1. La₃Se₄ contact to SiGe(110): ML-r2SCAN interface energy per unit area 0.93 J/m2
2. Zr contact to ZnO(0001): ML-r2SCAN interface energy per unit area -6.85 J/m2